Estimated by a model fitted to DFT

Task: estimate the ML-predicted HSE result for a Si–P defect pair (Si<sub>Hf</sub>–P<sub>O</sub>) in orthorhombic hafnium oxide in Pca2<sub>1</sub>, orthorhombic.
Answer: association energy for Fermi level at the host's own trapped hole's level (positive = bound) 2.25 eV